Machine-learning estimates, not calculations

Crystal  Theory  Remark  Work per unit area to separate the interface into two free surfaces [J/m^2]
film of Nb3Al2C (110) on Nb3Se4 (10-10)  estimated r²SCAN+rVV10  -  2.16
film of triclinic HfZrO4 (001) [baddeleyite (001)] on cubic ZrO2 (110)  estimated r²SCAN+rVV10  -  2.21
Pmmn Cu3Al(100) on P-6m2 NbN(10-10)  estimated r²SCAN+rVV10  -  2.02
film of CoSn2 (100) on SrF2 (111)  estimated r²SCAN+rVV10  this method failed a lab check: work of separation  0.26